Surrogate-model predictions

When Cu migration by the interstitial mechanism in Al2O3 (space group C2/m) (θ-phase, charge 0) is calculated with estimated r2SCAN, the rate-limiting migration barrier is 0.11 eV.
We ran ML-predicted HSE06 on the Pt_C-Fe_i pair in diamond and found that its binding energy with the Fermi level at the valence band's top is 0.71 eV.
When a nearest-neighbor pair of Sb replacing a C atom and a Ga atom occupying a Si site in 4H-SiC is calculated with surrogate HSE06 (remark: shallow levels aren't counted), the ε(+2/+1) referenced to the valence band edge is 0.13 eV.
When the first-neighbour pair formed by substitutional Ca on the Ga site and a single Mg atom replacing Ga in beta-Ga2O3 is calculated with ML-HSE06, the energy released by the reaction Ca_Ga(-1) + Mg_Ga(0) → Ca_Ga–Mg_Ga(-1) is 0.22 eV.
When a nearest-neighbor pair of Si replacing a N atom and Ge at a Ga site in wurtzite GaN is calculated with surrogate HSE06, the association energy for Ge_Ga(+1) + Si_N(0) → Ge_Ga–Si_N(+1) is 0.49 eV.
We ran ML-estimated HSE06 on a Cl_Si substitution next to a Sb atom occupying a Si site in diamond cubic Si (space group Fd-3m) and found that its binding energy (positive if they attract) (between neutral defects) is 1.23 eV.
When the Al_Mg substitutional defect with one Fe atom in place of a host Mg atom as its nearest neighbour in MgO (space group Fm-3m) is calculated with ML-estimated HSE06, the charge-neutral pair binding energy is 1.04 eV.
We ran ML-predicted HSE06 on Ag on Zr's site next to Ge on Zr's site in ZrSiO4 (space group I41/amd) (remark: shallow levels aren't counted) and found that its -2/-3 level relative to the VBM is 2.24 eV.
When Y occupying one Hf site next to a single Na atom replacing Hf in HfO2 (space group Pca21) is calculated with ML-HSE06 (remark: shallow levels aren't counted), the transition level above valence band (0/-1) is 0.97 eV.
When interstitial Bi, q = -1 in MoS2 (bulk 2H) is calculated with ML-predicted r2SCAN, the energy barrier for diffusion (excluding formation) is 1.14 eV.
When a complex of a Ti atom occupying a Zn site and a missing Zn atom in InGaZnO4 (space group P2/m) (an ordered alloy) is calculated with surrogate HSE06, the reaction energy gain for Ti_Zn(+2) + v_Zn(-1) → Ti_Zn–v_Zn(+1) is 1.27 eV.
We ran ML-estimated HSE06 on the first-neighbour pair formed by Mn occupying one Sr site and one Cu atom in place of a host Ti atom in tetragonal SrTiO3 and found that its energy gain upon Cu_Ti(0) + Mn_Sr(+2) → Cu_Ti–Mn_Sr(+2) is 0.38 eV.